Calculated results with some random noise added

diamond cubic silicon, C–F defect pair (Cᵢ–Fᵢ) / approximate DFT-HSE06 / complex binding energy (Cᵢ⁻ + Fᵢ⁺ → (Cᵢ–Fᵢ)⁰, energy cost of separating the pair): 1.96 eV
wurtzite gallium nitride, C–Zn defect pair (C(Ga)–Zn(Ga)) / approximate DFT-HSE06 / complex binding energy (Fermi energy at the conduction band edge, energy cost of separating the pair): 0.21 eV